* W3Mn in Fm-3m, Mn and W on each other's sites, charge: 0: ML-r²SCAN close anti-site pair energy 0.06 eV
* Ir4In9Al3F4 in P3m1, trigonal: ML-r2SCAN+rVV10 estimated band gap Eg 0.00 eV
* AlxGa1−xN (x = 0.6875)/InxAl1−xN (x = 0.125) heterojunction, coherently strained to (10−10)-oriented GaN: ML-HSE06 + SOC (remark: this method failed a lab check) Ev(Al0.6875Ga0.3125N) - Ev(In0.125Al0.875N) 0.04 eV
* LiB2(0001) surface in P6/mmm, hexagonal: ML-r²SCAN work function 2.57 eV
* In0.75Ga0.25As0.9375P0.0625/InxAl1−xAs (x = 0.1875) heterojunction, coherently strained to (001)-oriented InAs: ML-HSE06 + SOC (remark: this method failed a lab check) Ec(In0.1875Al0.8125As) - Ec(In0.75Ga0.25As0.9375P0.0625) 0.89 eV
* W(110) deposited on CuAl2-type Ni2B(101): ML-r2SCAN+rVV10 (remark: this method failed a lab check) ideal work of separation 5.22 J/m2
* Rh2Er3Ge3 in Cmcm, orthorhombic: ML-r²SCAN heat of formation -1.05 eV atom⁻¹
* Ti4Ba2O9F2 in C2/m, monoclinic, substitutional Rh on the O site (Rh_{O}): ML-DD-RSH-CAM (remark: further charges may be stable) acceptor ionization energy (0/−1) 3.98 eV
* Bi2LaCs3 in Ibam, orthorhombic: ML-r2SCAN+rVV10 heat of formation -0.75 eV atom⁻¹
* Ga2Rb2Te2S3(10-1) surface in C2/m, monoclinic, from the bulk band edges: ML-HSE ionisation energy 4.83 eV
* La5Al in Cmmm: ML-r²SCAN bare plasma frequency ωpl 3.26 eV
* NbZnAg3O5 in P1, triclinic: ML-r2SCAN+U estimated band gap Eg 1.05 eV
* ScMo7W24 in P-31m, trigonal: ML-r²SCAN incompressibility 297 GPa
* amorphous Si13Ge17Te70: ML-r2SCAN+D3 (remark: a learned potential made the glass) energy of formation 0.05 eV atom⁻¹
* C12H8F12I2N2 in P-1: ML-HSE estimated band gap Eg 5.06 eV
* Ga2Cu2O5 in Cmc2_1, orthorhombic: ML-r²SCAN hole effective mass 6.8 m₀